Predictions of a model fitted to DFT for known or invented materials.

At the ML-r²SCAN level, a neutral vacant N site (Va$_{N}$) in Mg8 N40 Rh1 Sc31 [P4/m] (N-rich) shows a formation energy of -0.02 eV.
According to ML-r²SCAN, a neutral vacant Mg site (Va$_{Mg}$) in γ-Mg$_2$SiO$_4$ (Mg-rich) has a formation energy of 9.41 eV.
According to ML-r²SCAN, Ba4 F3 H4 I1 [P1] (at 300 kelvin) has an isotopically pure lattice thermal conductivity of 2.16 W/(m K).
At the ML-r²SCAN level, the (010) surface of Li3Zn2Be8B3O16 [Pc] shows a surface energy of 1.16 J/m².